Learned estimates of DFT results for real and hypothetical materials (not simulated directly):

CaYZn2Al2 in P-3m1 was studied in ML-r2SCAN meta-GGA, where its ħω_p equals 4.27 eV.

Au4Pd3Pt in C2/m was studied in ML-r2SCAN meta-GGA, where its ħω_p equals 5.45 eV.

GaMgPdZn2 in Pnma was studied in ML-r2SCAN meta-GGA, where its ħω_p equals 5.61 eV.

Al3Ba2Pt2 in C2/m was studied in ML-r2SCAN meta-GGA, where its ħω_p equals 3.50 eV.

CSbScTa in P-3m1 was studied in ML-r2SCAN meta-GGA, where its ħω_p equals 4.76 eV.

CrNb3Te6 in P6322 was studied in ML-r²SCAN+rVV10, where its ħω_p equals 1.32 eV.

Ba6Ga2In in Immm was studied in ML-r2SCAN meta-GGA, where its ħω_p equals 1.39 eV.

Within ML-r2SCAN meta-GGA, GeMgRh2 in Fm-3m is found to have a ħω_p of 4.47 eV.